* Yb3ZrW8 (#8): ML-r2SCAN estimated band gap 0.00 eV
* NiPt2In4 (#166): ML-r2SCAN estimated band gap 0.00 eV
* rubidium selenide (Rb2Se) (#225): ML-r2SCAN estimated band gap 2.20 eV
* ZrNb2O6(O2) (#22): ML-r2SCAN estimated band gap 2.39 eV
* YSc2Ir (#63): ML-r2SCAN estimated band gap 0.00 eV
* Ni3Sc2O2 (C2/m): ML-r2SCAN estimated band gap 0.00 eV
* Ti2RuO (#12): ML-r2SCAN estimated band gap 0.00 eV
* Sr4ZrWO13 (#87): ML-r2SCAN estimated band gap 2.77 eV